Learned estimates of DFT results for known or invented materials (not calculations):

Ca3GaO4 (Pmn21) by ML-DFT-HSE06 -> volume per atom 15.1 A^3/atom
CrAu4Zn3 (P4/mmm) by ML-DFT-r2SCAN -> volume per atom 15.9 A^3/atom
monoclinic CrGe3O8 (Cm, monoclinic) by ML-r2SCAN+U -> volume per atom 10.19 A^3/atom
monoclinic Cs8OsRuSe8 (Pc, monoclinic) by ML-DFT-r2SCAN -> volume per atom 40.2 A^3/atom